According to ML-r2SCAN+rVV10 with HSE06 band edges, Cmcm Sr2Ta2O7(010) on I-42d ZnCN2(110) has a VBM of Sr2Ta2O7 relative to ZnCN2 of -1.08 eV.
According to ML-r2SCAN+rVV10 with HSE06 band edges, cubic NaI(110) deposited on monoclinic Nb2O5(001) has a VBM of NaI relative to Nb2O5 of 2.37 eV.
According to ML-r2SCAN+rVV10 with HSE06 band edges, P63mc ZnS(0001)A [4H polytype] on Pnma PbCl2(001) has a VBM of ZnS relative to PbCl2 of 1.07 eV.
At the ML-r2SCAN+rVV10 with HSE06 band edges level, Ia-3 Lu2O3(100) on I-4 Cu2ZnSnSe4(100) shows a VBM of Lu2O3 relative to Cu2ZnSnSe4 of -2.33 eV.
At the ML-r2SCAN+rVV10 with HSE06 band edges level, cubic LiI(100) deposited on orthorhombic FeP2(010) shows a VBM of LiI relative to FeP2 of -0.76 eV.
At the ML-r2SCAN+rVV10 with HSE06 band edges level, F-43m AlAs(110) on Pca21 HfO2(110), fit 2 shows a VBM of AlAs relative to HfO2 of 3.57 eV.
According to ML-r2SCAN+rVV10 with HSE06 band edges, I4/mmm SnF4(001) on F-43m InSb(110) has a VBM of SnF4 relative to InSb of -5.63 eV.
At the ML-r2SCAN+rVV10 with HSE06 band edges level, orthorhombic GdGaO3(110) deposited on orthorhombic InPO4(010) (remark: 4f levels left out) shows a VBM of GdGaO3 relative to InPO4 of 0.38 eV.